Surrogate-model predictions

Crystal & Theory & Remark & Result \\
\hline
cadmium (0001) deposited on indium oxide (0001) (corundum structure) & surrogate r²SCAN+rVV10 & this method failed a lab check: a work of adhesion's change between two substrates & work of interfacial separation per unit area 1.14 J/m² \\
Pm-3m RuAl(100) on Fd-3m Ti2C(111) & surrogate r²SCAN+rVV10 & - & interface separation energy 6.03 J/m² \\
film of cubic tantalum carbide (100) on rhombohedral scandium chloride (0001) & surrogate r²SCAN+rVV10 & this method failed a lab check: work of separation & interface separation energy 0.39 J/m² \\
film of cubic scandium trialuminide (100) on 3C-Ag (110) & surrogate r²SCAN+rVV10 & - & interface separation energy 2.13 J/m² \\
Pnnm PtGe2(110) on I41/amd MoB(001) & surrogate r²SCAN+rVV10 & - & interface separation energy 2.16 J/m² \\
film of face-centered cubic lead (100) on cubic tantalum carbide (100) & surrogate r²SCAN+rVV10 & - & interface separation energy 1.05 J/m² \\
film of orthorhombic dinickel silicide (100) on hexagonal Pt$_{2}$Ge (10$\bar{1}$0) & surrogate r²SCAN+rVV10 & - & interface separation energy 4.05 J/m² \\
film of cubic boron arsenide (111)A on cubic silicon (111) & surrogate r²SCAN+rVV10 & - & interface separation energy 2.49 J/m² \\